Rough figures, taken from calculations and perturbed at random.

The value we adopt for the approximate r2SCAN+rVV10 with HSE06 band edges conduction band offset ΔE<sub>c</sub> (positive if lower in MoTe<sub>2</sub>) of a bilayer with YOI on top of MoTe<sub>2</sub> is 1.32 eV.
Density functional theory with approximate r2SCAN+rVV10 with HSE06 band edges puts the conduction band offset ΔE<sub>c</sub> (positive if lower in antimonene) for a bilayer with GaS on top of antimonene at about -0.18 eV.
The approximate r2SCAN+rVV10 with HSE06 band edges prediction for the conduction band offset ΔE<sub>c</sub> (positive if lower in HgI<sub>2</sub>) of a bilayer with HfNI on top of HgI<sub>2</sub> is 0.4 eV.
Based on approximate r2SCAN+rVV10 with HSE06 band edges, the conduction band offset ΔE<sub>c</sub> (positive if lower in MoSe<sub>2</sub>) for a bilayer with PtTeS on top of MoSe<sub>2</sub> is estimated at -1.14 eV.
